Surrogate-model predictions

palladium(111)/B-ended vanadium diboride (0001) stack by ML-predicted r2SCAN+rVV10 (remark: this method has passed no lab check, and failed one on pairs that react) → ideal work of separation 4.14 J/m^2
cubic erbium antimonide (100) on a rhombohedral GST124(0001) substrate by ML-predicted r2SCAN+rVV10 (remark: this method failed a lab check: work of separation) → ideal work of separation 0.43 J/m^2
rhombohedral ZnPdF₆(0001) on a trigonal silica(101̄0) substrate by ML-predicted r2SCAN+rVV10 → ideal work of separation 1.36 J/m^2
cubic cobalt aluminide (100) on a rhombohedral PtCoO₂(112̄0) substrate by ML-predicted r2SCAN+rVV10 → ideal work of separation 3.61 J/m^2
tetragonal potassium tetrachloroplatinate (001) on a tetragonal barium trisulfide (001) substrate by ML-predicted r2SCAN+rVV10 → ideal work of separation 0.22 J/m^2
Im-3m Na(110) on P213 ZrOS(110) by ML-predicted r2SCAN+rVV10 (remark: this method failed a lab check: work of separation) → ideal work of separation 1.03 J/m^2
tetragonal tantalum dioxide (110) on a tetragonal Nb₅Se₄(100) substrate by ML-predicted r2SCAN+rVV10 → ideal work of separation 0.49 J/m^2
hexagonal Ti₂AlN(0001) on a tetragonal molybdenum dioxide (001) substrate by ML-predicted r2SCAN+rVV10 → ideal work of separation 4.3 J/m^2
P63/mmc Pm(0001) on Pm-3n V3Si(100) by ML-predicted r2SCAN+rVV10 → ideal work of separation 3.13 J/m^2
orthorhombic nickel germanide (101) on a tetragonal yttrium tetraboride (110) substrate by ML-predicted r2SCAN+rVV10 → ideal work of separation 2.94 J/m^2
P63/mmc Zr(0001) on I-42d MgGeAs2(110) by ML-predicted r2SCAN+rVV10 (remark: this method failed a lab check: work of separation) → ideal work of separation 2.6 J/m^2
barium(110)/C-ended Ti₃AlC(111) stack by ML-predicted r2SCAN+rVV10 (remark: this method has passed no lab check, and failed one on pairs that react) → ideal work of separation 2.08 J/m^2